Machine-learning estimates, not calculations

Crystal, Method, Remark, Result
Fm-3m LaMg3(100) on P4/nmm ZrSiS(001), surrogate r²SCAN+rVV10, -, ideal work of separation (W_sep) 1.31 J/m^2
orthorhombic Cu₃Sn (100) with a cubic TbHg (110) overlayer, surrogate r²SCAN+rVV10, -, ideal work of separation (W_sep) 2.17 J/m^2
CuZn (110) in contact with corundum-structured Ga₂O₃ (11−20), surrogate r²SCAN+rVV10, this method failed a lab check: a work of adhesion's change between two substrates, separation work 1.46 J/m^2
P63/mmc Ru(0001) on R-3m LiPb(10-11), surrogate r²SCAN+rVV10, -, ideal work of separation (W_sep) 2.42 J/m^2
I41/amd ScVO4(101) on P4/nmm BaHI(001), surrogate r²SCAN+rVV10, -, ideal work of separation (W_sep) 0.3 J/m^2
tetragonal InGaSb₂ (100) [zincblende (110)] with a skutterudite CoSb₃ (110) overlayer, surrogate r²SCAN+rVV10, -, ideal work of separation (W_sep) 1.27 J/m^2
Os (0001) in contact with K-terminated KMgF₃ (001), surrogate r²SCAN+rVV10, this method failed a lab check: a work of adhesion's change between two substrates, separation work 0.35 J/m^2
monoclinic MgV₂O₆ (10-1) with a hexagonal CdSe (10-10) overlayer, surrogate r²SCAN+rVV10, -, ideal work of separation (W_sep) 0.36 J/m^2